Estimated by a model fitted to DFT

{"formula": "cubic Ta(110)/cubic HoTl(100)", "xc": "surrogate r2SCAN+rVV10", "work of separation [J/m²]": 3.21}
{"formula": "cubic CdSe(110)/hexagonal GaN(10-10)", "xc": "surrogate r2SCAN+rVV10", "work of separation [J/m²]": 0.73}
{"formula": "hexagonal AgCoO2(0001)/rhombohedral RbLuO2(0001)", "xc": "surrogate r2SCAN+rVV10", "work of separation [J/m²]": 0.67}
{"formula": "NiAl(110) on NaTaO3(001) (orthorhombic perovskite structure)", "xc": "surrogate r2SCAN+rVV10", "remark": "this method failed a lab check: a work of adhesion's change between two substrates", "work of separation [J/m²]": 1.06}
{"formula": "Re(0001)/ScB2(10−11) interface", "xc": "surrogate r2SCAN+rVV10", "remark": "this method has passed no lab check, and failed one on pairs that react", "work of separation [J/m²]": 3.89}
{"formula": "cubic BaO(100)/monoclinic Gd3BiO3(100)", "xc": "surrogate r2SCAN+rVV10", "work of separation [J/m²]": 0.99}
{"formula": "cubic Na(100)/tetragonal V5Si3(100)", "xc": "surrogate r2SCAN+rVV10", "work of separation [J/m²]": 1.39}
{"formula": "cubic Al(110)/tetragonal ZnGeAs2(110)", "xc": "surrogate r2SCAN+rVV10", "remark": "this method failed a lab check: work of separation", "work of separation [J/m²]": 1.24}
{"formula": "hexagonal Ru(0001)/cubic KCl(100)", "xc": "surrogate r2SCAN+rVV10", "remark": "this method failed a lab check: work of separation", "work of separation [J/m²]": 0.46}
{"formula": "Fm-3m TaN(100) on Pm-3m PrCd(100)", "xc": "surrogate r2SCAN+rVV10", "work of separation [J/m²]": 2.04}
{"formula": "cubic Mo(100)/cubic KCl(100)", "xc": "surrogate r2SCAN+rVV10", "remark": "this method failed a lab check: work of separation", "work of separation [J/m²]": 0.46}
{"formula": "cubic BP(110)/tetragonal Bi2O2Se(112)", "xc": "surrogate r2SCAN+rVV10", "work of separation [J/m²]": 0.62}
{"formula": "Pt(001)/KTaO3(110) interface", "xc": "surrogate r2SCAN+rVV10", "remark": "this method failed a lab check: a work of adhesion's change between two substrates", "work of separation [J/m²]": 1.07}
{"formula": "tetragonal TaAs(001)/tetragonal Mo3B2(100)", "xc": "surrogate r2SCAN+rVV10", "work of separation [J/m²]": 4.88}
{"formula": "rhombohedral B6O(0001)/cubic K2Pt(111)", "xc": "surrogate r2SCAN+rVV10", "work of separation [J/m²]": 2.77}
{"formula": "cubic Rh(100)/cubic CaF2(111)", "xc": "surrogate r2SCAN+rVV10", "remark": "this method failed a lab check: work of separation", "work of separation [J/m²]": 0.54}